# Output of a DFT surrogate for possibly hypothetical materials

Within ML-r2SCAN, Sr5La4TiNb2Ga4O24 (Pna21) is found to have an effective mass of holes of 4 m_e.
tetragonal Rb2SeBr6 (I4/m) was studied in ML-r2SCAN+rVV10, where its effective mass of holes equals 1.6 m_e.
Within ML-r2SCAN+rVV10, monoclinic Ba3Sc2O5Br2 (Pm) is found to have an effective mass of holes of 2.6 m_e.
Within ML-r2SCAN, hexagonal Li2Ni4O5 (P63mc) is found to have an effective mass of holes of 3 m_e.
trigonal Na3OsO5 (P3121) was studied in ML-r2SCAN, where its effective mass of holes equals 36 m_e.
monoclinic HgSrS2 (Cm) was studied in ML-r2SCAN, where its effective mass of holes equals 1.0 m_e.
Within ML-r2SCAN+rVV10, monoclinic Rb2Ti2Se5 (C2/m) is found to have an effective mass of holes of 0.8 m_e.
BaSrAl8S14 (Pmn21) was studied in ML-r2SCAN+rVV10, where its effective mass of holes equals 4 m_e.
trigonal Rb2PtTeO6 (P-3m1) was studied in ML-r2SCAN, where its effective mass of holes equals 6 m_e.
Within ML-r2SCAN+U, NdLaO3 (Pnma) is found to have an effective mass of holes of 2.1 m_e.
Within ML-r2SCAN, monoclinic Li3Pb2US6 (C2/m) is found to have an effective mass of holes of 1.1 m_e.
Within an ML model of a calculation of effective masses (r2SCAN on HSE06's structure, without spin-orbit coupling), monoclinic GeSb2O7 (C2/c) is found to have a mean hole effective mass mh* of 4 m_e.
Within ML-r2SCAN, Na2Mg(PO4)F (Pbcn) is found to have an effective mass of holes of 9 m_e.
Within ML-r2SCAN, Ba7YTi3SiN11 (Pbcn) is found to have an effective mass of holes of 3.2 m_e.
Within ML-r2SCAN, rhombohedral TlBa2AlO5 (R3m) is found to have an effective mass of holes of 2.2 m_e.
Within ML-r2SCAN+rVV10, rhombohedral Ba6SiGeBr4O8 (R32) is found to have an effective mass of holes of 7 m_e.